HgZn4F10 in R-3m; ML-r²SCAN shifted to the HSE06 gap; predicted absorption onset relative to the band gap: 0.976 eV
Li2AgSn in P3m1; ML-DFT (r2SCAN); formation energy with SOC: -0.34 eV/atom